Estimated by a model fitted to DFT

compound & space group & system & theory & remark & result \\
\hline
aluminum nitride & - & aluminum-site manganese adjacent to aluminum-site zirconium & ML-HSE06 & shallow levels aren't counted & transition level above valence band (+3/+2) 0.03 eV \\
theta-alumina & - & aluminum-site rhenium adjacent to iron in an interstitial position & ML-estimated HSE06 & shallow levels aren't counted & transition level above valence band (-1/-2) 6.5 eV \\
monoclinic HfO2 & P21/c & Hf on O's site next to La on Hf's site & ML-HSE06 & shallow levels aren't counted & transition level above valence band (0/-1) 4.15 eV \\
4H-silicon carbide & - & carbon-site silver adjacent to silicon-site nitrogen & ML-HSE06 & shallow levels aren't counted & transition level above valence band (+1/0) 0.85 eV \\
InGaZnO4 & P2/m & Ta on Zn's site next to Te on O's site, an ordered alloy & ML-HSE06 & shallow levels aren't counted & transition level above valence band (+5/+3) 0.47 eV \\
gallium nitride & - & gallium-site barium adjacent to the gallium self-interstitial & ML-predicted HSE06 & shallow levels aren't counted & transition level above valence band (+2/0) 2.85 eV \\
monoclinic ZrO2 & P21/c & W on Zr's site next to Y on Zr's site & ML-HSE06 & shallow levels aren't counted & transition level above valence band (-1/-2) 5.01 eV \\
zinc-blende GaAs & F-43m & Be on Ga's site next to Ta on Ga's site & ML-predicted HSE06 & shallow levels aren't counted & transition level above valence band (+1/0) 0.85 eV \\
carbon & Fd$\bar{3}$m, No. 227 & tin at a substitutional site adjacent to titanium at a substitutional site & surrogate HSE06 & shallow levels aren't counted & transition level above valence band (+2/+1) 0.29 eV \\
germanium & - & fluorine at a substitutional site adjacent to potassium in an interstitial position & ML-HSE06 & shallow levels aren't counted & transition level above valence band (0/-1) 0.73 eV \\
indium phosphide & - & phosphorus-site gallium adjacent to indium-site tin & ML-HSE06 & shallow levels aren't counted & transition level above valence band (0/-1) 0.81 eV \\
alpha-quartz silica & P3$_2$21, No. 154 & chromium in an interstitial position adjacent to lithium in an interstitial position & ML-predicted HSE06 & shallow levels aren't counted & transition level above valence band (+3/+2) 1.68 eV \\
c-indium oxide & - & iron in an interstitial position adjacent to iron in an interstitial position & ML-HSE06 & shallow levels aren't counted & transition level above valence band (+3/+2) 1.37 eV \\
CuAu-type GaInAs$_2$ & - & arsenic-site fluorine adjacent to hydrogen in an interstitial position, an ordered alloy & surrogate HSE06 & shallow levels aren't counted & transition level above valence band (+3/+1) 0.01 eV \\
HZO & Pc, No. 7 & zirconium-site phosphorus adjacent to nitrogen in an interstitial position, an ordered alloy & ML-predicted HSE06 & shallow levels aren't counted & transition level above valence band (0/-1) 4.86 eV \\
β-Ga2O3 & C2/m & S on O's site next to interstitial F & ML-estimated HSE06 & shallow levels aren't counted & transition level above valence band (+3/+1) 1.39 eV \\
cubic Sc2O3 & Ia-3 & Be on Sc's site next to Si on Sc's site & ML-HSE06 & shallow levels aren't counted & transition level above valence band (+2/+1) 0.85 eV \\
diamond cubic Si & Fd-3m & Ge on Si's site next to vanadium (V, which isn't a vacancy) on Si's site & ML-predicted HSE06 & shallow levels aren't counted & transition level above valence band (+1/0) 0.62 eV \\
CaF2 & Fm-3m & Cu on Ca's site next to Zr on Ca's site & surrogate HSE06 & shallow levels aren't counted & transition level above valence band (+2/+1) 2.82 eV \\
sphalerite (zinc sulfide) & - & zinc-site boron adjacent to sulfur-site fluorine & ML-HSE06 & shallow levels aren't counted & transition level above valence band (+2/0) 2.15 eV \\
rutile titanium dioxide & P4$_2$/mnm, No. 136 & titanium-site beryllium adjacent to titanium-site antimony & ML-estimated HSE06 & shallow levels aren't counted & transition level above valence band (-1/-2) 3.1 eV \\
2H-molybdenum disulfide & P6$_3$/mmc, No. 194 & molybdenum-site manganese adjacent to molybdenum-site niobium & ML-predicted HSE06 & shallow levels aren't counted & transition level above valence band (-1/-2) 1.35 eV \\
tungstenite (tungsten disulfide) & P6$_3$/mmc, No. 194 & tungsten-site sodium adjacent to lithium in an interstitial position & ML-estimated HSE06 & shallow levels aren't counted & transition level above valence band (0/-1) 0.31 eV \\
Cu2O & Pn-3m & Mg on Cu's site next to interstitial Fe & ML-predicted HSE06 & shallow levels aren't counted & transition level above valence band (+1/0) 1.55 eV \\